Cl2 Eu1 in Fm-3m, #225 by ML-r2SCAN, averaged at 300 K, over all directions -> avg. mh* 33 m_0
Ho1 K1 O8 Te2 in C2/c, #15 by ML-r²SCAN -> effective mass of a hole (m*h) 4.2 m_0
Ba2 Ga1 Mn3 Np2 O16 Se1 in P-1, #2 by ML-r2SCAN+U -> effective mass of a hole (m*h) 6.0 m_0
Ba13 H18 N2 O4 in Cc, #9 by ML-r2SCAN+rVV10 -> effective mass of a hole (m*h) 5.5 m_0
C18H11N3O2 in P1, #1 by ML-r2SCAN+rVV10 -> effective mass of a hole (m*h) 7.1 m_0
Pb2AuO2Cl in R-3m by ML-r2SCAN+rVV10 -> effective mass of a hole (m*h) 1.33 m_0
C16H38N4O4 in P-1, #2 by ML-r2SCAN+rVV10 -> effective mass of a hole (m*h) 13.5 m_0
C6 N2 Na4 O4 in P21/c, #14 by ML-r2SCAN+rVV10 -> effective mass of a hole (m*h) 8.9 m_0
O5 Pb2 Zr1 in I4/mmm, #139 by ML-r²SCAN -> effective mass of a hole (m*h) 1.24 m_0
Ac3 Bi1 Cs4 S8 in R-3m, #166 by ML-r2SCAN+rVV10 -> effective mass of a hole (m*h) 1.68 m_0
Ba1 Cs4 Cu2 F12 Sr1 in Cc, #9 by ML-r²SCAN -> effective mass of a hole (m*h) 28.6 m_0
Ag6 Br12 Li1 Na2 Rb3 in Cc, #9 by ML-r2SCAN+rVV10 -> effective mass of a hole (m*h) 1.34 m_0
Ag1 Ba1 P1 in Cmcm, #63 by ML-r2SCAN+rVV10 -> effective mass of a hole (m*h) 0.34 m_0
Ag2 Ca3 F8 in P21, #4 by ML-r²SCAN -> effective mass of a hole (m*h) 16.6 m_0
Ag1 Np1 Rb1 Se2 Te1 in Cmcm, #63 by ML-r²SCAN -> effective mass of a hole (m*h) 1.31 m_0
Li2C6H2O4·2H2O in C2/m, #12 by ML-r²SCAN -> effective mass of a hole (m*h) 3.4 m_0
TlSnBrF2 in P21/m by ML-r2SCAN+rVV10 -> effective mass of a hole (m*h) 1.16 m_0
C9H18B10 in P-1, #2 by ML-r2SCAN+rVV10 -> effective mass of a hole (m*h) 13.8 m_0
MgMn2(PO4)2 in P-1 by ML-r2SCAN+U -> effective mass of a hole (m*h) 11.8 m_0
Ca1 Cr4 F21 Ga3 in C2/c, #15 by ML-r2SCAN+U -> effective mass of a hole (m*h) 20.0 m_0
K4 Na2 S36 Zn33 in Pbam, #55 by ML-r2SCAN+rVV10 -> effective mass of a hole (m*h) 1.60 m_0
K2 O4 Pb1 Sr1 in P2/m, #10 by ML-r²SCAN -> effective mass of a hole (m*h) 2.74 m_0
As2 Sr2 Zn1 in Cmc21, #36 by ML-r2SCAN+rVV10 -> effective mass of a hole (m*h) 0.46 m_0
Eu2 H6 Mg1 in P-3m1, #164 by ML-r²SCAN -> effective mass of a hole (m*h) 3.7 m_0